Calculated results with some random noise added

When Nb on Hf's site next to Sc on Hf's site in monoclinic HfO2 is calculated with approximate HSE06, the stabilization energy of the pair in Nb_Hf(-1) + Sc_Hf(-1) → Nb_Hf–Sc_Hf(-2) is -0.16 eV.